Surrogate-model predictions

tin monoxide (001)/indium arsenide (100) interface
functional: surrogate r²SCAN+rVV10
work of separation: 0.44 J/m²

aluminum(001) on a scandium oxide (110) substrate
functional: surrogate r²SCAN+rVV10
remark: this method failed a lab check: a work of adhesion's change between two substrates
work of separation: 1.1 J/m²

iron rhodium (110)/RbHoSe2(0001) interface
functional: surrogate r²SCAN+rVV10
remark: this method failed a lab check: work of separation
work of separation: 0.35 J/m²

strontium(10-11)/Ti2AlN(0001) interface
functional: surrogate r²SCAN+rVV10
work of separation: 1.92 J/m²

niobium digermanide (10-10)/indium(101) interface
functional: surrogate r²SCAN+rVV10
work of separation: 1.84 J/m²

dititanium nitride (110)/platinum(100) interface
functional: surrogate r²SCAN+rVV10
work of separation: 6.12 J/m²

CoGa3(111)/aluminum antimonide (111)B interface
functional: surrogate r²SCAN+rVV10
remark: this method failed a lab check: work of separation
work of separation: 1.66 J/m²

cubic germanium telluride (111)/BaMg2Sb2(0001) interface
functional: surrogate r²SCAN+rVV10
work of separation: 0.55 J/m²

copper(111) on a baddeleyite-structured zirconia(111) substrate
functional: surrogate r²SCAN+rVV10
remark: this method failed a lab check: a work of adhesion's change between two substrates
work of separation: 0.99 J/m²

tantalum ditelluride (20-1)/molybdenum diphosphide (021) interface
functional: surrogate r²SCAN+rVV10
work of separation: 0.81 J/m²

LiRhO2(10-14)/lithium fluoride (100) interface
functional: surrogate r²SCAN+rVV10
work of separation: 0.5 J/m²

tantalum diantimonide (10-1)/TiIr3(100) interface
functional: surrogate r²SCAN+rVV10
work of separation: 3.08 J/m²

pentaniobium trisilicide (101)/Zr3Al3C5(0001) interface
functional: surrogate r²SCAN+rVV10
work of separation: 2.82 J/m²

Fm-3m Ag(111) on P21 HfZrO4(102) [ferroelectric hafnia (210)]
functional: surrogate r²SCAN+rVV10
remark: this method failed a lab check: work of separation
work of separation: 0.88 J/m²

P63/mmc Nb2AlC(0001) on P-31m Ta2N(0001)
functional: surrogate r²SCAN+rVV10
work of separation: 6.09 J/m²

Nb3Au(111)/AuZn(111) interface
functional: surrogate r²SCAN+rVV10
work of separation: 3.79 J/m²